According to ML-r2SCAN+rVV10, Fr2Sn2TeSO3 (P-1) has an effective mass (holes) of 3.02 m_0. According to ML-DFT-HSE06, a missing P atom in LiNa₂K₃P₁₈ (#1) (remark: further charges may be stable) has an acceptor ionization energy (-/0) of 1.46 eV. According to ML-DFT-r2SCAN, a dilute Fe solute in Cr (Im-3m) has an enthalpy of solution from the pure element of 0.59 eV. At the ML-DFT-r2SCAN level, a Nb₃Te/CdS(0001) Schottky contact shows a specific interface energy γi of -0.13 J/m². At the ML-r2SCAN+rVV10 with HSE06 band edges level, the SrCuAs(101̄0) [P6₃/mmc]/KMgF₃(110) [Pm3̄m] heterojunction shows a hole barrier from SrCuAs into KMgF₃ of 7.04 eV. At the ML-DFT-HSE06 level, the (001) surface plane of litidionite (CuNaKSi₄O₁₀) (from the bulk band edges) shows an ionization energy of 7.45 eV. At the ML-HSE06 + SOC level, the GaSb₀.₅₆₂₅As₀.₄₃₇₅/Mg₀.₈₁₂₅Hg₀.₁₈₇₅S heterojunction on Zn₀.₁₂₅Mg₀.₈₇₅Se(110) (remark: this method failed a lab check) shows a hole barrier from GaAs₀.₄₃₇₅Sb₀.₅₆₂₅ into Hg₀.₁₈₇₅Mg₀.₈₁₂₅S of 2.21 eV. At the ML-DD-RSH-CAM level, a missing O atom in Bi₂CaO₄ (#15) (remark: further charges may be stable) shows a donor level (0/+) above Ev of 3.19 eV. At the ML-HSE06 with spin-orbit coupling where it matters level, GaBiO₃ (#14) shows an effective mass of electrons of 0.84 m_0. At the ML-DFT-r2SCAN level, TaSnO₃(100) (#5) shows an E_surf of 0.48 J/m². At the ML-r2SCAN+rVV10 level, Co2PdTa4Se12 (C2/m) shows a formation enthalpy of -0.73 eV atom⁻¹. According to ML-r2SCAN with HSE06's shift, amorphous Y38Ti39Zr23 oxide (remark: a learned potential made the glass; this method failed a lab check) has an estimated Tauc gap energy ET of 4.42 eV. At the ML-DFT-r2SCAN level, C₂₄H₄₀N₂O₄ (#2) (remark: without LO-TO splitting) shows an ω_max(Γ) of 3184 1/cm. At the ML model of the study of a defect (r2SCAN, against HSE06's band edges, with one trapped carrier's self-interaction removed) level, an interstitial H atom in Ti₃Ba₄O₁₀ (#42) (remark: further charges may be stable) shows an E_form (mid-gap Fermi level, growth conditions favoring the defect) of 0.35 eV. At the ML-r2SCAN+rVV10 level, CdK₂Cs₂Sb₂ (#166) shows an effective mass (holes) of 1.78 m_0. At the ML-PBE0 level, LiGaN2O6 (Cm) shows an estimated energy gap of 5.73 eV.